Machine-learning estimates, not calculations

Formula  Space group  Case  Functional  Remark  Result
θ-Al2O3  -  B on Al's site next to Mo on Al's site  estimated HSE06  shallow levels aren't counted  transition level above valence band (0/-1) 5.6 eV
wurtzite GaN  P63mc  Ga_N-O_N pair  ML-estimated HSE06  -  pair binding energy at total charge 0 0.54 eV
3C-SiC  -  substitutional S on the C sublattice beside Cu on the Si site  surrogate HSE06  -  binding energy (positive if they attract) (Cu_Si(-1) + S_C(+2) → Cu_Si–S_C(+1)) 1.88 eV
wurtzite ZnO  -  Be on Zn's site next to P on O's site  surrogate HSE06  -  defect-pair binding energy for Be_Zn(+1) + P_O(+3) + h⁺ → Be_Zn–P_O(+5) 1.7 eV
m-HfO2  -  Li on the Hf sublattice immediately neighbouring interstitial O  surrogate HSE06  shallow levels aren't counted  energy of the +1/0 transition above the valence band top 1.1 eV
Si  Fd-3m  bismuth hopping via vacancies, diamond-cubic, on Si's site, paired with a vacancy of Si, charge 0  ML-r2SCAN  -  migration enthalpy 1.93 eV
β-Ga2O3  -  Ti_Ga substitutional defect as a nearest neighbour of H at an interstitial site  ML-estimated HSE06  -  Fermi-level-dependent binding energy at the host's own trapped hole's level -0.39 eV
Hf0.5Zr0.5O2 in hafnia's polar orthorhombic form, with Hf and Zr in alternate (001) planes  -  Sc substituting for Hf and La occupying one Zr site on neighbouring sites  estimated HSE06  shallow levels aren't counted  transition level below conduction band (+1/0) 4.93 eV
GaAs  -  mobile interstitial Nb [+1], zinc-blende  estimated r2SCAN  -  rate-limiting migration barrier 1.51 eV
monoclinic ZrO2  P21/c  interstitial Na paired with Hf occupying one Zr site at nearest-neighbour distance  estimated HSE06  -  fixed-charge binding energy (q = -1) 0.08 eV
rutile GeO2  -  nearest-neighbor pair of a chromium interstitial and arsenic at a germanium site  ML-HSE06  -  binding energy (positive if they attract) (As_Ge(+1) + Cr_i(0) → As_Ge–Cr_i(+1)) 0.88 eV
bixbyite Y2O3  -  single Y vacancy and C at an interstitial site on neighbouring sites  ML-HSE06  shallow levels aren't counted  ε(-1/-2) − E_V 4.19 eV
zinc-blende ZnTe  -  complex of Na at a Zn site and Sn at a Zn site  ML-predicted HSE06  -  charge-neutral pair binding energy 1.24 eV
bulk 2H-MoS2  -  Al_Mo-Si_S complex  estimated HSE06  -  pair binding energy at total charge -1 0.69 eV
C  Fd-3m  Co interstitial as a nearest neighbour of an interstitial H atom  ML-predicted HSE06  shallow levels aren't counted  E_C − ε(+2/+1) 5.28 eV
wurtzite AlN  -  Ga on N's site next to W on Al's site  ML-estimated HSE06  -  charge-conserving binding energy for Ga_N(-1) + W_Al(+1) → Ga_N–W_Al(0) 2.61 eV
rock-salt MgO  -  Al on Mg's site next to I on O's site  surrogate HSE06  shallow levels aren't counted  transition level above valence band (+2/0) 5.57 eV
Ge  Fd-3m  W hopping via vacancies, diamond-cubic, on Ge's site, paired with a vacancy of Ge, charge 0  ML-estimated HSE06  -  migration barrier 1.91 eV